None of the values below was calculated or measured; each is a machine-learned estimate of what the named method would yield. Some random noise has been added.

In the estimated r2SCAN description of a film of Os(0001) on Pt-ended PtCoO2(0001) (delafossite structure) with P at a dose of 4.2e14 cm^-2 at the interface (remark: not checked against measurements), the separation energy per unit area (after relaxation, impurity kept on the side that minimizes the energy) is 3.6 J/m2.
The estimated HSE06 prediction for the binding energy (cost of moving the two defects far apart, all species neutral) of a complex of a single Ga atom replacing Be and F occupying one O site at nearest-neighbour separation in wurtzite BeO is 1.05 eV.
We consider the Ga-on-Ge substitution located at the Ge(001)/Hf (hcp) boundary (remark: an idealized interface), for which the estimated r2SCAN bulk-to-interface transfer energy (dopant energy at the best interface site minus that in the semiconductor) is -1.0 eV.
Result for MgO (Fm-3m) with one Co atom in an interstitial position sitting right next to an interstitial Ni atom, estimated HSE06 level, neutral-pair binding energy (positive when the pair is more stable than its separate neutral parts): 2.52 eV.
Here the pair binding energy (energy of the isolated neutral defects minus that of the neutral pair) for an interstitial Fe atom as a nearest neighbour of N at a site normally held by O in monoclinic HfO2 is given by estimated HSE06 as about 3.79 eV.
